# ML estimates for known or invented materials

Task: estimate the ML-r2SCAN+rVV10 with HSE06 band edges result for the TiSi$_{2}$(111) (Fddd)/Al$_{5}$C$_{3}$N(0001) contact (remark: this method failed a lab check).
Answer: φ$_{Bn}$ 0.9 eV

Q: What does ML-r2SCAN+rVV10 with HSE06 band edges give for the DyH$_{2}$(111)/La$_{2}$Zr$_{2}$O$_{7}$(110) contact (remark: this method failed a lab check; 4f levels left out)?
A: The φ$_{Bn}$ is 1.2 eV.

Q: What does ML-r2SCAN+rVV10 with HSE06 band edges give for I4/mcm Cr5B3(001) on Fm-3m CaTe(100) (remark: this method failed a lab check)?
A: The φ$_{Bn}$ is 0.2 eV.

Task: estimate the ML-r2SCAN+rVV10 with HSE06 band edges result for the NdMg$_{2}$(100)/FeSi(100) contact (remark: this method failed a lab check; 4f levels left out).
Answer: φ$_{Bn}$ 0.8 eV

Q: What does ML-r2SCAN+rVV10 with HSE06 band edges give for the ScS(100)/RbBr(100) contact (remark: this method failed a lab check)?
A: The φ$_{Bn}$ is 0.6 eV.

Q: What does ML-r2SCAN+rVV10 with HSE06 band edges give for the SrMg(110)/OsSb$_{2}$(101) contact (remark: this method failed a lab check)?
A: The φ$_{Bn}$ is 0.5 eV.

Q: What does ML-r2SCAN+rVV10 with HSE06 band edges give for the Ti$_{2}$O(0001)/InAs(110) contact (remark: this method failed a lab check)?
A: The φ$_{Bn}$ is -0.5 eV.

Q: What does ML-r2SCAN+rVV10 with HSE06 band edges give for the Rh(100)/Ca$_{2}$AsI(10-11) contact (remark: this method failed a lab check)?
A: The φ$_{Bn}$ is 1.0 eV.

Task: estimate the ML-r2SCAN+rVV10 with HSE06 band edges result for the Nb$_{2}$GaC(0001)/NaYS$_{2}$(10-11) contact (remark: this method failed a lab check).
Answer: φ$_{Bn}$ 0.4 eV

Q: What does ML-r2SCAN+rVV10 with HSE06 band edges give for the ThP(100)/ZnGeAs$_{2}$(100) contact (remark: this method failed a lab check)?
A: The φ$_{Bn}$ is 0.6 eV.

Task: estimate the ML-r2SCAN+rVV10 with HSE06 band edges result for the LaGa$_{2}$(0001)/GaP(111)B contact (remark: this method failed a lab check).
Answer: φ$_{Bn}$ 1.3 eV

Q: What does ML-r2SCAN+rVV10 with HSE06 band edges give for Pm-3m PdCu3(100) on F-43m AlP(110), fit 3 (remark: this method failed a lab check)?
A: The φ$_{Bn}$ is 0.8 eV.

Q: What does ML-r2SCAN+rVV10 with HSE06 band edges give for the SrSn(111)/AlN(11-20) contact (remark: this method failed a lab check)?
A: The φ$_{Bn}$ is 2.4 eV.

Task: estimate the ML-r2SCAN+rVV10 with HSE06 band edges result for Cmcm TiSi2(021) on R-3 NaBiO3(0001) (remark: this method failed a lab check).
Answer: φ$_{Bn}$ -0.7 eV

Q: What does ML-r2SCAN+rVV10 with HSE06 band edges give for the YZn(100)/NdOCl(001) contact (remark: this method failed a lab check; 4f levels left out)?
A: The φ$_{Bn}$ is 1.2 eV.

Q: What does ML-r2SCAN+rVV10 with HSE06 band edges give for the Ti(0001)/GaPO$_{4}$(0001) contact (remark: this method failed a lab check)?
A: The φ$_{Bn}$ is 1.4 eV.

Task: estimate the ML-r2SCAN+rVV10 with HSE06 band edges result for the CrB(010)/CuAlTe$_{2}$(001) contact (remark: this method failed a lab check).
Answer: φ$_{Bn}$ 1.8 eV

Q: What does ML-r2SCAN+rVV10 with HSE06 band edges give for the ZrW$_{2}$(111)/LaSF(001) contact (remark: this method failed a lab check)?
A: The φ$_{Bn}$ is -0.2 eV.

Q: What does ML-r2SCAN+rVV10 with HSE06 band edges give for the In(001)/cubic C(111) contact, fit 4 (remark: this method failed a lab check)?
A: The φ$_{Bn}$ is 4.1 eV.

Q: What does ML-r2SCAN+rVV10 with HSE06 band edges give for the CaTi$_{2}$O$_{4}$(001)/KNdTe$_{2}$(10-14) contact (remark: this method failed a lab check; 4f levels left out)?
A: The φ$_{Bn}$ is 0.2 eV.

Q: What does ML-r2SCAN+rVV10 with HSE06 band edges give for P-3m1 SiTe2(01-11) on Pnna BiNbO4(010) (remark: this method failed a lab check)?
A: The φ$_{Bn}$ is 2.9 eV.

Task: estimate the ML-r2SCAN+rVV10 with HSE06 band edges result for the Pd(100)/PrOCl(001) contact (remark: this method failed a lab check; 4f levels left out).
Answer: φ$_{Bn}$ 2.5 eV

Task: estimate the ML-r2SCAN+rVV10 with HSE06 band edges result for the Ru(10-10)/CuInSe$_{2}$(110) contact (remark: this method failed a lab check).
Answer: φ$_{Bn}$ -0.2 eV

Task: estimate the ML-r2SCAN+rVV10 with HSE06 band edges result for the CuAl(10-1)/Ba$_{2}$CaWO$_{6}$(101) contact (remark: this method failed a lab check).
Answer: φ$_{Bn}$ 0.5 eV

Q: What does ML-r2SCAN+rVV10 with HSE06 band edges give for the Pm(0001)/InGaO$_{3}$(10-12) contact (remark: this method failed a lab check; 4f levels left out)?
A: The φ$_{Bn}$ is -0.5 eV.

Q: What does ML-r2SCAN+rVV10 with HSE06 band edges give for the RuAl(100)/CaMg$_{2}$N$_{2}$(0001) contact (remark: this method failed a lab check)?
A: The φ$_{Bn}$ is 1.9 eV.

Task: estimate the ML-r2SCAN+rVV10 with HSE06 band edges result for the Ti(10-10)/ScPtSb(110) contact (remark: this method failed a lab check).
Answer: φ$_{Bn}$ 0.8 eV

Q: What does ML-r2SCAN+rVV10 with HSE06 band edges give for I4/mmm TiH2(101) on F-43m GaAs(110) (remark: this method failed a lab check)?
A: The φ$_{Bn}$ is 0.5 eV.

Task: estimate the ML-r2SCAN+rVV10 with HSE06 band edges result for the TiAlN$_{2}$(001) [rock salt (100)]/cubic CdSe(110) contact (remark: this method failed a lab check).
Answer: φ$_{Bn}$ -0.2 eV

Q: What does ML-r2SCAN+rVV10 with HSE06 band edges give for the Rh(111)/Sr$_{3}$SiO$_{5}$(101) contact (remark: this method failed a lab check)?
A: The φ$_{Bn}$ is 3.1 eV.

Task: estimate the ML-r2SCAN+rVV10 with HSE06 band edges result for P63/mmc Zr(10-10) on R-3m Sb2Te3(0001) (remark: this method failed a lab check).
Answer: φ$_{Bn}$ 0.0 eV

Task: estimate the ML-r2SCAN+rVV10 with HSE06 band edges result for Im-3m W(111) on Pm-3m K3OI(100) (remark: this method failed a lab check).
Answer: φ$_{Bn}$ -0.2 eV